Approximate values from a learned model for materials that may not exist (not simulated directly)

With ML-r²SCAN, we obtain for orthorhombic BePtO3 (space group #63) (at 300 K) an isotopically pure lattice thermal conductivity of 51 W/(m K).